Machine-learning estimates, not calculations

- Nb3Si(100) (P42/n)/WC(10-10) (P-6m2): ML-predicted r2SCAN+rVV10 work of separation 4.17 J/m²
- P21/m TaSe3(10-2) on Pm-3m CsPbF3(100): ML-predicted r2SCAN+rVV10 (remark: this method failed a lab check: work of separation) work of separation 0.41 J/m²
- InTaO4(−111) with an Ir(111) overlayer: ML-predicted r2SCAN+rVV10 (remark: this method failed a lab check: a work of adhesion's change between two substrates) work of separation 1.34 J/m²
- P213 RuGe(100) on Pnnm OsSb2(101): ML-predicted r2SCAN+rVV10 work of separation 2.67 J/m²
- ZrS(001) (P4/nmm)/LuIr2(110) (Fd-3m): ML-predicted r2SCAN+rVV10 work of separation 2.59 J/m²
- Be(0001) (P63/mmc)/ScAl3(111) (Pm-3m): ML-predicted r2SCAN+rVV10 work of separation 2.69 J/m²
- VTc(110) (Pm-3m)/CuBS2(103) (I-42d): ML-predicted r2SCAN+rVV10 (remark: this method failed a lab check: work of separation) work of separation 2.19 J/m²
- PrCd(111) (Pm-3m)/FeAl3Si2(110) (Pbcn): ML-predicted r2SCAN+rVV10 work of separation 2.41 J/m²